LaMgAg (P-62m)
functional: ML-r²SCAN
ρλ product along the best axis: 11.9 ×10⁻¹⁶ Ω m²

Y2W2Ge2C (I4/mmm)
functional: ML-r²SCAN
ρλ product along the best axis: 18.3 ×10⁻¹⁶ Ω m²

Lu5Rh3 (P63/mcm)
functional: ML-r²SCAN
ρλ product along the best axis: 21.7 ×10⁻¹⁶ Ω m²

MoCoIr4 (C2/m)
functional: ML-r²SCAN
ρλ product along the best axis: 8.2 ×10⁻¹⁶ Ω m²

Sc2Mg3Ni4 (C2/m)
functional: ML-r²SCAN
ρλ product along the best axis: 12.6 ×10⁻¹⁶ Ω m²

Zr5Te8S2 (Cm)
functional: ML-r2SCAN+rVV10
ρλ product along the best axis: 109 ×10⁻¹⁶ Ω m²

HfNb2VC4 (P2/m)
functional: ML-r²SCAN
ρλ product along the best axis: 11.9 ×10⁻¹⁶ Ω m²

HfGa2Fe3Ni4 (C2/m)
functional: ML-r²SCAN
ρλ product along the best axis: 12.4 ×10⁻¹⁶ Ω m²